Surrogate-model predictions

compound	space group	case	functional	migration barrier [eV]
GaP	F-43m, no. 216	arsenic interstitial migration, zinc-blende, q=0	estimated r2SCAN	0.57